Values estimated by a neural network for possibly hypothetical materials:

| Crystal | Space group | System | Theory | Remark | Result |
|---|---|---|---|---|---|
| Ga₂AlN₃ | Imm2, #44 | Ge(N), Δμ at the growth limit of lowest defect ΔHf | ML-r²SCAN with HSE06 band edges | further charges may be stable | ΔHf (EF = E_VBM + Eg/2) 5.6 eV |
| strontium aluminate | P6₃, #173 | Hᵢ, Δμ at the growth limit of lowest defect ΔHf | ML-r²SCAN with HSE06 band edges | further charges may be stable | ΔHf (EF = E_VBM + Eg/2) 1.0 eV |
| Na5Pr4Si4O16F | I-4 | C on Si's site, in the growth that favours it most | ML-r²SCAN with HSE06 band edges | further charges may be stable | ΔHf (EF = E_VBM + Eg/2) 1.8 eV |
| yttrium disilicate | P2₁/c, #14 | Cl(O), Δμ at the growth limit of lowest defect ΔHf | ML-r²SCAN with HSE06 band edges | further charges may be stable | ΔHf (EF = E_VBM + Eg/2) 1.4 eV |
| hafnium oxysulfide | P4/nmm, #129 | Hᵢ | an ML model of the study of a defect (r²SCAN+rVV10, against HSE06's band edges) | further charges may be stable | defect formation energy at mid-gap under the most favorable growth conditions 2.0 eV |
| Na4Mo3MnO8 | C2/m | O vacancy, in the growth that favours it most | ML-r²SCAN with HSE06 band edges | further charges may be stable | ΔHf (EF = E_VBM + Eg/2) 1.8 eV |
| BeCdSn₂As₄ | I-4, #82 | Ti(Sn), Δμ at the growth limit of lowest defect ΔHf | ML-r²SCAN+rVV10 with HSE06 band edges | further charges may be stable | ΔHf (EF = E_VBM + Eg/2) 1.3 eV |
| KNaLaNbO5 | P4/nmm | Sb on K's site, in the growth that favours it most | ML-r²SCAN with HSE06 band edges | further charges may be stable | ΔHf (EF = E_VBM + Eg/2) 1.0 eV |